Crystal	Symmetry	Theory	Estimated band gap [eV]
tetragonal platinum tetrafluoride (PtF₄)	I4/mmm, No. 139	ML-HSE06	2.8
orthorhombic AuAlS₂	Pccm, No. 49	ML-HSE06	2.2
monoclinic Na₄LiIO₆	C2/m, No. 12	an ML model of an optimally tuned hybrid with spin-orbit coupling	5.8
monoclinic CsCuSiS₃	P2₁, No. 4	ML-HSE06	3.5
K2Zn4Mn2Si4O15	Imm2	ML-HSE06	3.5
Mn3Ga2N8	C2/m	ML-HSEsol	0.1
orthorhombic Pd₃Mn₂Si	Cmmm, No. 65	ML-HSE06	0.0
CaB2TeS3	P21/c	ML-HSE06	2.6